# A fitted model's guesses for known or invented materials (not calculations)

PdCo5Hf12Se11S3 [R3m] was studied in ML-DFT-r2SCAN, where its DOS(EF) equals 0.263 per eV per atom. Within ML-DFT-r2SCAN, Cu2TiBi intermetallic [P63/mmc] is found to have a DOS(EF) of 0.475 per eV per atom. Within ML-DFT-r2SCAN, K2BeF4 [Pnma] is found to have a Debye characteristic temperature from the first moment of the phonon spectrum of 572 K. Within ML-DFT-r2SCAN, La4Sc2Ga3P3Pd18 [P2/m] is found to have a spectral reflectance R(λ) at 550 nm of 50.8 %. Within ML-r²SCAN + SOC, In2HfLa4Te2O8 [P-1] is found to have a bandgap (r2SCAN, SOC included) of 1.46 eV. the erbium manganese platinum silicide Er2MnPt3Si4 [P-4m2] was studied in ML-DFT-r2SCAN, where its ħω_p (max) equals 3.63 eV. Within ML-r²SCAN+U and HSE06, the chromium tin oxide CrSnO3 [I-4] is found to have a maximum IR mode intensity of 1025 km/mol. Within ML-r²SCAN shifted to the HSE06 gap, silver antimony disulfide [R-3] is found to have a refractive index along the c axis at 589 nm of 3.27. Within ML-DFT-r2SCAN, Mg2MnPd3Au2 intermetallic [P-4m2] is found to have a mean imaginary dielectric constant ε₂ due to interband transitions at wavelengths of 800 to 2500 nm of 37.6. Within ML-DFT-r2SCAN, La2MgRh3Ga4 intermetallic [P-4m2] is found to have an imaginary part of the dielectric constant due to interband transitions at 1 eV of 36.4. Mn2WAl intermetallic [Fm-3m] was studied in ML-DFT-r2SCAN, where its imaginary permittivity ε″ at 633 nm equals 18.9. Within ML-HSE06 + SOC, a GaSb/In0.9375Ga0.0625As0.8125P0.1875 heterostructure on a (001) InP substrate is found to have an estimated band gap of In0.9375Ga0.0625As0.8125P0.1875 of 0.528 eV. BiMg2Ca2SbO [I4mm] was studied in ML-r²SCAN shifted to the HSE06 gap + SOC, where its direct absorption onset at α = 10 μm⁻¹ equals 2.16 eV. Within ML-r²SCAN+U, the barium cobalt tantalum oxide Ba2CoTaO6 [Fm-3m] is found to have an averaged LO-phonon energy ELO of 69.6 meV. Within ML-DFT-r2SCAN, Y7Si10Ge3 [Cmmm] is found to have an elastic constant C33 of 148 GPa. BMgPd4Al2 [R-3m] was studied in ML-DFT-r2SCAN, where its elastic constant C11 equals 234 GPa.